Estimates for ideal, clean interfaces

{"formula": "Sc3InN(100) (Pm-3m)/AgI(100) (F-43m)", "xc": "surrogate r²SCAN+rVV10", "remark": "this method failed a lab check: work of separation", "work of separation [J/m2]": 1.77}
{"formula": "film of Ca(001) on BaF2(111)", "xc": "surrogate r²SCAN+rVV10", "remark": "this method failed a lab check: a work of adhesion's change between two substrates", "work of separation [J/m2]": 0.67}
{"formula": "Sr(0001) (P63/mmc)/WB(001) (I41/amd)", "xc": "surrogate r²SCAN+rVV10", "work of separation [J/m2]": 2.24}
{"formula": "ThTe(110) (Pm-3m)/CoSi2(110) (Fm-3m)", "xc": "surrogate r²SCAN+rVV10", "work of separation [J/m2]": 2.77}
{"formula": "Cmcm ZrGe2(001) on P63/mmc Zr(10-11)", "xc": "surrogate r²SCAN+rVV10", "work of separation [J/m2]": 3.69}
{"formula": "Co(10-11) (P63/mmc)/BaCl2(001) (Pnma)", "xc": "surrogate r²SCAN+rVV10", "remark": "this method failed a lab check: work of separation", "work of separation [J/m2]": 0.7}
{"formula": "Ti3Al(10-10) (P63/mmc)/CaSnO3(01-12) (R-3)", "xc": "surrogate r²SCAN+rVV10", "remark": "this method failed a lab check: work of separation", "work of separation [J/m2]": 2.97}
{"formula": "TaRu(101) (P4/mmm)/GaO2H(100) (Pnma)", "xc": "surrogate r²SCAN+rVV10", "remark": "this method failed a lab check: work of separation", "work of separation [J/m2]": 2.46}
{"formula": "Fmmm Cs2P3(111) on P-421m BaS3(101)", "xc": "surrogate r²SCAN+rVV10", "work of separation [J/m2]": 0.44}
{"formula": "NaI(100) (Fm-3m)/Ba2OTe(001) (P4/nmm)", "xc": "surrogate r²SCAN+rVV10", "work of separation [J/m2]": 0.23}
{"formula": "P4/mmm MnPd(001) on Fm-3m CaSe(100)", "xc": "surrogate r²SCAN+rVV10", "remark": "this method failed a lab check: work of separation", "work of separation [J/m2]": 1.25}
{"formula": "P6/mmm CoSn(0001) on Pm-3m YB6(111)", "xc": "surrogate r²SCAN+rVV10", "work of separation [J/m2]": 2.73}
{"formula": "RbCl(100) (Fm-3m)/ZnF2(100) (P42/mnm)", "xc": "surrogate r²SCAN+rVV10", "work of separation [J/m2]": 0.48}
{"formula": "C2/m Nb6C5(11-1) on P4/mcc NbTe4(100)", "xc": "surrogate r²SCAN+rVV10", "work of separation [J/m2]": 1.96}
{"formula": "P4/mbm YB4(001) on Fm-3m NaH(100)", "xc": "surrogate r²SCAN+rVV10", "remark": "this method failed a lab check: work of separation", "work of separation [J/m2]": 1.94}
{"formula": "film of Sn(100) on Ta3N5(110)", "xc": "surrogate r²SCAN+rVV10", "remark": "this method failed its lab check", "work of separation [J/m2]": 0.91}
{"formula": "NiAl(110) (Pm-3m)/Nb3Si2(110) (P4/mbm)", "xc": "surrogate r²SCAN+rVV10", "work of separation [J/m2]": 3.61}
{"formula": "film of Pb(001) on CaF2(110)", "xc": "surrogate r²SCAN+rVV10", "remark": "this method failed a lab check: a work of adhesion's change between two substrates", "work of separation [J/m2]": 0.3}
{"formula": "R-3m NaRhO2(0001) on Fm-3m SrF2(111)", "xc": "surrogate r²SCAN+rVV10", "work of separation [J/m2]": 0.39}
{"formula": "Cu(111) (Fm-3m)/Ba4As2O(110) (I4/mmm)", "xc": "surrogate r²SCAN+rVV10", "remark": "this method failed a lab check: work of separation", "work of separation [J/m2]": 0.9}
{"formula": "ZnTiO3(10-14) (R-3)/P2O5(100) (Pnma)", "xc": "surrogate r²SCAN+rVV10", "work of separation [J/m2]": 0.55}
{"formula": "ZrSiSe(001) (P4/nmm)/SrHCl(001) (P4/nmm)", "xc": "surrogate r²SCAN+rVV10", "remark": "this method failed a lab check: work of separation", "work of separation [J/m2]": 0.22}
{"formula": "MnPt(110) (P4/mmm)/CoGa(110) (Pm-3m)", "xc": "surrogate r²SCAN+rVV10", "work of separation [J/m2]": 3.65}
{"formula": "InBi(001) (P4/nmm)/CdS(11-20) (P63mc)", "xc": "surrogate r²SCAN+rVV10", "remark": "this method failed a lab check: work of separation", "work of separation [J/m2]": 0.44}